Br8 Pb3 Sn1 [P2/m] by ML-r²SCAN+rVV10 => electron band mass 0.50 m0